Task: estimate the ML-DFT (r2SCAN) result for tetragonal Ta₄VS in P4/mcc.
Answer: constant-volume specific heat capacity at 298 K 0.172 kJ/(kg K)

Task: estimate the ML-r2SCAN+rVV10 result for monoclinic Co₈Sb₄AsP₃ in Pc.
Answer: constant-volume specific heat capacity at 298 K 0.318 kJ/(kg K)

Q: What does ML-DFT (r2SCAN) give for tetragonal LaSm₂Mg₂TiSi₂As in I4̄m2?
A: The constant-volume specific heat capacity at 298 K is 0.312 kJ/(kg K).

Task: estimate the ML-r2SCAN+U result for monoclinic MnB₄O₇ in P2₁/m.
Answer: constant-volume specific heat capacity at 298 K 0.724 kJ/(kg K)

Task: estimate the ML-r2SCAN+U result for Li2HgCl4 in C2/c.
Answer: constant-volume specific heat capacity at 298 K 0.450 kJ/(kg K)

Task: estimate the ML-DFT (r2SCAN) result for orthorhombic Na₆Cd₄BiBO₁₂ in Amm2.
Answer: constant-volume specific heat capacity at 298 K 0.491 kJ/(kg K)

Task: estimate the ML-r2SCAN+U result for Na4AlPtO6 in C2.
Answer: constant-volume specific heat capacity at 298 K 0.561 kJ/(kg K)

Task: estimate the ML-DFT (r2SCAN) result for orthorhombic SRuP in Pnma.
Answer: constant-volume specific heat capacity at 298 K 0.379 kJ/(kg K)